Properties predicted by machine learning for materials that may not exist (not simulated directly):

When GaSrZn$_2$ (P6$_3$/mmc) is calculated with ML-r2SCAN, the resistivity times mean free path along worst axis is 31 ×10⁻¹⁶ Ω m².
When Al$_3$In$_2$O$_{14}$Os$_2$Rh$_2$ (Cm) is calculated with ML-r2SCAN, the spin polarisation of current is -49 %.
We ran ML-r2SCAN on AlGe$_3$La$_2$Si$_4$Sr$_2$ (P4/nmm) and found that its volume is 23 Å³ per atom.
We ran ML-r2SCAN+U on Ag$_2$CaF$_6$Mn (P2$_1$/c) and found that its distance to the next conduction band of its spin is 2.0 eV.